- In0.625Ga0.375As0.5P0.5/In0.5625Al0.25Ga0.1875As0.1875P0.8125 on Si0.25Ge0.75(001): ML-HSE06 + spin-orbit coupling (remark: this method failed a lab check) barrier height for holes going from In₀.₆₂₅Ga₀.₃₇₅As₀.₅P₀.₅ to In₀.₅₆₂₅Al₀.₂₅Ga₀.₁₈₇₅As₀.₁₈₇₅P₀.₈₁₂₅ 0.38 eV
- Si₀.₅₆₂₅Ge₀.₃₁₂₅Sn₀.₁₂₅–Ge₀.₃₇₅Si₀.₆₂₅ heterointerface grown on Si₀.₂₅Ge₀.₇₅(001): ML-HSE06 + spin-orbit coupling (remark: this method failed a lab check) barrier height for holes going from Si₀.₅₆₂₅Ge₀.₃₁₂₅Sn₀.₁₂₅ to Si₀.₆₂₅Ge₀.₃₇₅ 0.18 eV
- Al₀.₉₃₇₅In₀.₀₆₂₅As–In₀.₃₁₂₅Al₀.₆₈₇₅As₀.₈₇₅Sb₀.₁₂₅ heterointerface grown on GaAs(110): ML-HSE06 + spin-orbit coupling (remark: this method failed a lab check) barrier height for holes going from In₀.₀₆₂₅Al₀.₉₃₇₅As to In₀.₃₁₂₅Al₀.₆₈₇₅As₀.₈₇₅Sb₀.₁₂₅ -0.54 eV
- AlP₀.₉₃₇₅As₀.₀₆₂₅–Ge₀.₉₀₆₂₅Si₀.₀₉₃₇₅ heterointerface grown on Si₀.₇₅Ge₀.₂₅(001): ML-HSE06 + spin-orbit coupling (remark: this method failed a lab check) barrier height for holes going from AlAs₀.₀₆₂₅P₀.₉₃₇₅ to Si₀.₀₉₃₇₅Ge₀.₉₀₆₂₅ -1.65 eV
- Al₀.₄₃₇₅In₀.₅₆₂₅As–Al₀.₁₂₅In₀.₈₇₅P heterointerface grown on In₀.₆₂₅Al₀.₃₇₅As(001): ML-HSE06 + spin-orbit coupling (remark: this method failed a lab check) barrier height for holes going from In₀.₅₆₂₅Al₀.₄₃₇₅As to In₀.₈₇₅Al₀.₁₂₅P 0.20 eV
- Al₀.₁₂₅Ga₀.₈₇₅As₀.₁₂₅Sb₀.₈₇₅–In₀.₈₇₅Al₀.₁₂₅As₀.₉₃₇₅P₀.₀₆₂₅ heterointerface grown on In₀.₃₇₅Al₀.₆₂₅As(001): ML-HSE06 + spin-orbit coupling (remark: this method failed a lab check) barrier height for holes going from Al₀.₁₂₅Ga₀.₈₇₅As₀.₁₂₅Sb₀.₈₇₅ to In₀.₈₇₅Al₀.₁₂₅As₀.₉₃₇₅P₀.₀₆₂₅ 0.72 eV
- In0.25Ga0.75Sb/Al0.75Ga0.25As0.0625Sb0.9375 on In0.5625Al0.4375As(001): ML-HSE06 + spin-orbit coupling (remark: this method failed a lab check) barrier height for holes going from In₀.₂₅Ga₀.₇₅Sb to Al₀.₇₅Ga₀.₂₅As₀.₀₆₂₅Sb₀.₉₃₇₅ 0.48 eV
- In₀.₄₃₇₅Al₀.₃₇₅Ga₀.₁₈₇₅As–In₀.₄₃₇₅Ga₀.₅₆₂₅As₀.₆₈₇₅P₀.₃₁₂₅ heterointerface grown on GaAs(001): ML-HSE06 + spin-orbit coupling (remark: this method failed a lab check) barrier height for holes going from In₀.₄₃₇₅Al₀.₃₇₅Ga₀.₁₈₇₅As to In₀.₄₃₇₅Ga₀.₅₆₂₅As₀.₆₈₇₅P₀.₃₁₂₅ -0.04 eV